| crystal | symmetry | theory | unscreened intraband plasma energy [eV] |
|---|---|---|---|
| Mg2GaAu4 intermetallic | I4/mmm, tetragonal | ML-DFT-r2SCAN | 6.51 |
| Sr5Cu4 intermetallic | C2/m, monoclinic | ML-DFT-r2SCAN | 2.97 |